Surrogate-model predictions

1. quartz-type GeO2, complex of Al substituting for Ge and interstitial F at nearest-neighbour separation: ML-HSE06 complex binding energy with E_F at the host's own trapped hole's level 0.42 eV
2. C (Fd-3m), Mg occupying one C site and Cu at an interstitial site side by side: estimated HSE06 equilibrium binding energy at the conduction band's bottom 1.42 eV
3. wurtzite GaN (P63mc), As_N-F_i complex: estimated HSE06 defect-pair binding energy for As_N(0) + F_i(+1) → As_N–F_i(+1) 1.21 eV
4. 2H-WSe2 (P63/mmc), nearest-neighbour configuration of a single Se atom replacing W and Ti substituting for W: ML-HSE06 charge-neutral pair binding energy 0.26 eV
5. alpha-SnO (P4/nmm), Na on Sn's site next to interstitial vanadium (V, which isn't a vacancy): ML-estimated HSE06 hybrid DFT pairing energy (positive if bound) for neutral defects 1.49 eV
6. wurtzite AlN, Ge on Al's site next to W on Al's site: surrogate HSE06 pair binding energy at total charge +1 0.06 eV
7. cubic Sc2O3 (Ia-3), single F interstitial adjacent to substitutional Fe on the Sc site: surrogate HSE06 Fermi-level-dependent binding energy at the conduction band's bottom -0.33 eV
8. m-ZrO2, In on Zr's site next to N on O's site: estimated HSE06 fixed-charge binding energy for In_Zr(-1) + N_O(+3) → In_Zr–N_O(+2) 1.33 eV